Estimates for ideal, clean interfaces

orthorhombic PtO2(010)/rhombohedral IrF3(10-11) junction
functional: ML-estimated r2SCAN+rVV10
separation work: 1.28 J/m²